Calculated results with some random noise added

| compound | symmetry | case | theory | remark | result |
|---|---|---|---|---|---|
| HZO | Pc | N_O-Y_Hf associate, ordered alloy | approximate HSE | - | transition level above valence band (0/-2) 1.96 eV |
| 4H-silicon carbide | - | Cl_C-C_i associate | approximate HSE | Cl_C–C_i(0) has rearranged away from the named sites | binding energy (positive if they attract) (between neutral defects) 3.47 eV |
| monoclinic hafnium oxide | - | Al_Hf-Sc_Hf associate | approximate HSE | - | binding energy (positive if they attract) (Al_Hf(-1) + Sc_Hf(-1) → Al_Hf–Sc_Hf(-2)) -0.31 eV |
| alpha-quartz silica | P3_221 | Hf_Si-Mg_Si associate | approximate HSE | - | transition level above valence band (-1/-2) 3.03 eV |
| corundum (alumina) | - | Va_O-Va_O associate | approximate HSE | - | transition level above valence band (+4/+2) 2.88 eV |
| diamond cubic silicon | - | Sn_Si-Fe_i associate | approximate HSE | - | transition level below conduction band (+1/0) 0.23 eV |
| A-lanthanum oxide | - | Al_La-Si_La associate | approximate HSE | - | transition level below conduction band (+1/-1) 0.68 eV |
| bixbyite indium oxide | Ia-3 | Ga_In-Si_In associate | approximate HSE | - | transition level above valence band (+2/+1) 0.93 eV |